{"compound": "Sr9O8(O2)", "space_group": "P-1", "system": "(001) surface", "method": "ML-r2SCAN+U+rVV10", "surface energy [J/m²]": 0.70}
{"compound": "osmium silicide OsSi", "space_group": "No. 198", "system": "(201) surface plane", "method": "ML-r²SCAN", "surface energy [J/m²]": 2.55}
{"compound": "ZrTi4Se5N2", "space_group": "No. 146", "system": "(2-1-16) surface plane", "method": "ML-r²SCAN", "surface energy [J/m²]": 0.64}
{"compound": "Ca8Sn2Ge", "space_group": "C2/m", "system": "(111) surface", "method": "ML-GGA-PBEsol", "surface energy [J/m²]": 0.59}
{"compound": "YSIn2", "space_group": "No. 63", "system": "(130) surface plane", "method": "ML-LDA", "surface energy [J/m²]": 0.64}
{"compound": "Hf3Ag2 intermetallic", "space_group": "No. 127", "system": "(100) surface plane", "method": "ML-r²SCAN", "surface energy [J/m²]": 1.69}
{"compound": "titanium tin sulfide TiSnS4", "space_group": "No. 36", "system": "(021) surface plane", "method": "ML-r2SCAN+rVV10", "surface energy [J/m²]": 0.29}
{"compound": "nickel cobalt selenide NiCoSe6", "space_group": "No. 2", "system": "(01-2) surface plane", "method": "ML-r2SCAN+rVV10", "surface energy [J/m²]": 0.40}
{"compound": "RuIr4 intermetallic", "space_group": "No. 166", "system": "(01-18) surface plane", "method": "ML-r²SCAN", "surface energy [J/m²]": 2.89}
{"compound": "sodium barium gallium sulfide NaBaGaS3", "space_group": "No. 82", "system": "(100) surface plane", "method": "ML-r²SCAN", "surface energy [J/m²]": 0.48}
{"compound": "ordered Lu2Sn0.4Ge0.6S", "space_group": "No. 14", "system": "(10-2) surface plane", "method": "ML-r2SCAN+rVV10", "surface energy [J/m²]": 0.98}
{"compound": "HoGaSn", "space_group": "Cmcm", "system": "(131) surface", "method": "ML-r²SCAN", "surface energy [J/m²]": 0.88}
{"compound": "barium palladium fluoride BaPdF4", "space_group": "No. 140", "system": "(001) surface plane", "method": "ML-r²SCAN", "surface energy [J/m²]": 0.51}
{"compound": "SrMg3Ga2 intermetallic", "space_group": "No. 12", "system": "(100) surface plane", "method": "ML-GGA-PBEsol", "surface energy [J/m²]": 0.79}
{"compound": "Ti4MoFe3 intermetallic", "space_group": "No. 123", "system": "(102) surface plane", "method": "ML-r²SCAN", "surface energy [J/m²]": 2.64}
{"compound": "potassium copper zinc arsenide KCuZnAs", "space_group": "No. 160", "system": "(01-15) surface plane", "method": "ML-r2SCAN+rVV10", "surface energy [J/m²]": 0.50}
{"compound": "hafnium nitride Hf2N", "space_group": "No. 166", "system": "(0001) surface plane", "method": "ML-GGA-PBEsol", "surface energy [J/m²]": 2.20}
{"compound": "Sc6NbAl5 intermetallic", "space_group": "No. 71", "system": "(031) surface plane", "method": "ML-r²SCAN", "surface energy [J/m²]": 1.57}
{"compound": "Fr6BiPPb4O11", "space_group": "No. 2", "system": "(01-1) surface plane", "method": "ML-r2SCAN+rVV10", "surface energy [J/m²]": 0.27}
{"compound": "BeCN2", "space_group": "Pbcm", "system": "(010) surface", "method": "ML-r²SCAN", "surface energy [J/m²]": 0.26}
{"compound": "Na2CaMg2HfN4", "space_group": "No. 164", "system": "(01-13) surface plane", "method": "ML-r2SCAN+rVV10", "surface energy [J/m²]": 0.95}
{"compound": "RbAg2SbS4", "space_group": "Imm2", "system": "(010) surface", "method": "ML-r2SCAN+rVV10", "surface energy [J/m²]": 0.31}
{"compound": "Ti2V2Mo5 intermetallic", "space_group": "No. 1", "system": "(1-12) surface plane", "method": "ML-r²SCAN", "surface energy [J/m²]": 2.77}
{"compound": "hafnium zirconium arsenide HfZr4As4", "space_group": "No. 87", "system": "(001) surface plane", "method": "ML-r²SCAN", "surface energy [J/m²]": 0.99}